Approximate values from a learned model for real and hypothetical materials

ML-PBEsol run on KLaPa2O7 (P4122), (110) surface finished: ionization energy = 4.81 eV
ML-r²SCAN run on (001) monoclinic Sc3Si2O6Cl5 surface (C2/m, No. 12) finished: ionization energy = 8.15 eV
ML-r²SCAN run on (10-1) monoclinic Ca2Al4NbFeN8 surface (P21, No. 4) finished: ionization energy = 3.66 eV
ML-r²SCAN run on FrLiPbS2 (C2/m), (021) surface finished: ionization energy = 3.71 eV
ML-r²SCAN run on (001) monoclinic Lu2Si2O7 surface (P21/m, No. 11) finished: ionization energy = 6.73 eV
ML-r2SCAN+rVV10 run on (130) orthorhombic Li4Ba3As4 surface (Immm, No. 71) finished: ionization energy = 3.00 eV
ML-r2SCAN+rVV10 run on CuBe3AlTe5 (P1), (012) surface finished: ionization energy = 5.28 eV
ML-r²SCAN run on (10-10) hexagonal InN surface (P6cc, No. 184) finished: ionization energy = 5.23 eV
ML-r2SCAN+U+rVV10 run on (0001) rhombohedral Mg4PdO4(OH)2 surface (R-3m, No. 166) finished: ionization energy = 3.01 eV
ML-r²SCAN run on (100) monoclinic CsCuZrS3 surface (P21/m, No. 11) finished: ionization energy = 1.47 eV
ML-r2SCAN+rVV10 run on (10-10) trigonal Cu2InYO4 surface (P-3m1, No. 164) finished: ionization energy = 4.83 eV
ML-r²SCAN run on CsYCdTe3 (Cmcm), (010) surface finished: ionization energy = 2.90 eV
ML-r2SCAN+U+rVV10 run on Ni9O8(O2) (P21/c), (100) surface finished: ionization energy = 5.50 eV
ML-r2SCAN+rVV10 run on (001) tetragonal CdBeSe2 surface (P41212, No. 92) finished: ionization energy = 6.06 eV
ML-r²SCAN run on (133) orthorhombic Li28Al8Ga7Cu14Sb15 surface (F222, No. 22) finished: ionization energy = 3.79 eV
ML-r2SCAN+rVV10 run on (-212) triclinic Y6Ca3O2N2Se6F2 surface (P-1, No. 2) finished: ionization energy = 4.81 eV
ML-PBEsol run on (103) tetragonal Fe2GeS4 surface (I-4, No. 82) finished: ionization energy = 5.32 eV
ML-r²SCAN run on (0001) trigonal AgSr2PO4 surface (P312, No. 149) finished: ionization energy = 3.99 eV
ML-r²SCAN run on (100) orthorhombic GeSe surface (Pnnm, No. 58) finished: ionization energy = 4.94 eV
ML-r2SCAN+rVV10 run on BaCoSiO4 (P63), (11-20) surface finished: ionization energy = 4.53 eV
ML-r2SCAN+rVV10 run on (11-20) rhombohedral Cs2TlIn3SiS8 surface (R-3m, No. 166) finished: ionization energy = 4.85 eV
ML-r²SCAN run on (001) orthorhombic CsAlSCl2 surface (Pnma, No. 62) finished: ionization energy = 6.10 eV
ML-r2SCAN+rVV10 run on Hf3O3N2 (Cmcm), (041) surface finished: ionization energy = 5.59 eV
ML-r2SCAN+rVV10 run on (010) monoclinic CoHf4H2O4·2H2O surface (Cc, No. 9) finished: ionization energy = 5.05 eV